Machine-learning estimates, not calculations

4H-silicon carbide (P63mc), nearest-neighbor Al_Si–Cr_i pair
functional: ML-predicted HSE06
remark: shallow levels aren't counted
(0/-1) thermodynamic transition level above the valence band edge: 3.02 eV

h-boron nitride, nearest-neighbor Li_B–Se_N pair
functional: ML-predicted HSE06
pairing energy (EF at midgap, positive if bound): 3.29 eV